Estimates, from a fitted model

Columns: ML-estimated band gap [electron-volts]; ML-estimated indentation hardness [GPa]
Li<sub>3</sub>H<sub>5</sub>Pd, 2.54 2.5
K0.02Ag0.98TeNO5, 3.22 2.3
NdPS, 1.31 4.6
ScTlTe<sub>0.2</sub>Se<sub>1.8</sub>, 0.91 1.8
K2GeAs0.8B1.2S6, 2.65 1.5
Sr2ZrO4, 5.24 6.8
TlB<sub>0.95</sub>Au<sub>0.05</sub>F<sub>4</sub>, 4.26 1.2
Mo0.68W0.32O3, 2.70 5.1
Ba<sub>3</sub>In<sub>2</sub>V<sub>4</sub>O<sub>16</sub>, 2.74 4.5
Sb<sub>2</sub>S<sub>1.1</sub>Se<sub>1.9</sub>, 1.29 0.77
Li<sub>2</sub>O<sub>8</sub>SrTe<sub>2</sub>, 3.90 5.0
Fe<sub>2</sub>Pr<sub>2</sub>Tb<sub>2</sub>O<sub>9</sub>, 2.08 7.8
tetragonal Ga<sub>2</sub>Hg<sub>0.8</sub>Zn<sub>0.2</sub>Se<sub>4</sub> (No. 82), 1.95 2.3
InP<sub>0.7</sub>Sb<sub>0.3</sub>, 0.82 3.9
BiTmO<sub>3</sub>, 2.91 5.3
Cs<sub>3</sub>Sb<sub>0.05</sub>Nb<sub>1.95</sub>AsS<sub>11</sub>, 2.00 1.3